Machine-learning estimates, not calculations

HfO2 [Pca21], Cd on the Hf sublattice next to one W atom in place of a host Hf atom by ML-predicted HSE06 → binding energy for E_F pinned at the host's own trapped hole's level 0.09 eV
Ga2O3, diffusing C interstitials [+2], β-phase by ML-r2SCAN → migration barrier 1.27 eV
Al2O3, Se on O moving with a neighbouring V_O in charge state +2, corundum by ML-predicted r2SCAN → hopping barrier for long-range diffusion 2.63 eV
Si2N2O [Cmc21], complex of a hafnium atom occupying a silicon site and nitrogen at an oxygen site by ML-HSE06 → pair binding energy (Hf_Si(0) + N_O(-1) → Hf_Si–N_O(-1)) -0.17 eV
4H-SiC, Co interstitial, q = +1 by ML-predicted r2SCAN → kinetic barrier to long-range diffusion 2.21 eV
ZrO2 [P42/nmc], B_Zr bound to a nearest-neighbour Zr vacancy in the -5 charge state, tetragonal by ML-estimated r2SCAN → migration barrier 2.61 eV
wurtzite AlN, 1NN complex of substitutional P on the Al site with the S-on-N substitution by estimated HSE06 → binding energy for P_Al(-2) + S_N(+1) → P_Al–S_N(-1) 2.38 eV
diamond cubic Si [Fd-3m], S_Si substitution paired with an extra, interstitial copper atom by ML-predicted HSE06 (remark: shallow levels aren't counted) → ε(+1/0) referenced to the valence band edge 0.83 eV
wurtzite GaN [P63mc], extra C atom between lattice sites with the F_N substitutional defect as its nearest neighbour by ML-estimated HSE06 (remark: shallow levels aren't counted) → transition level for +4/+2 relative to the VBM 0.1 eV
anatase TiO2 [I41/amd], 1NN complex of the Ga-on-O substitution with one Hf atom in place of a host Ti atom by ML-HSE06 (remark: shallow levels aren't counted) → thermodynamic +3/0 level above the valence band 2.84 eV
β-Si3N4, Be_Si-Mn_Si complex by ML-estimated HSE06 → binding energy for all-neutral constituents 1.66 eV
bulk 2H-MoS2, Re atom occupying a Mo site beside a Hf_Mo substitution by surrogate HSE06 → pair binding energy at total charge -1 0.9 eV